ML estimates for possibly hypothetical materials (not first-principles results):

| Formula | Space group | Functional | Hyperbolic bandwidth [eV] |
|---|---|---|---|
| BiAlMnSc2 | P1, no. 1 | ML-r2SCAN+rVV10 | 0.000 |
| SnRhLa | Pnma, no. 62 | ML-DFT-r2SCAN | 0.000 |
| Cu7Ag | Pmmm | ML-DFT-r2SCAN | 0.000 |
| Ir2Fe7 | P-3m1, no. 164 | ML-DFT-r2SCAN | 0.000 |
| Zn3Pt2IrSr3 | P-62m, no. 189 | ML-DFT-r2SCAN | 0.000 |
| Ce2Zn2FeGe4Pd5 | Pmm2, no. 25 | ML-DFT-r2SCAN | 0.000 |
| GaSc2C | R-3m, no. 166 | ML-DFT-r2SCAN | 0.182 |
| Pt3Pd4Mg3P2 | Cmmm, no. 65 | ML-DFT-r2SCAN | 0.000 |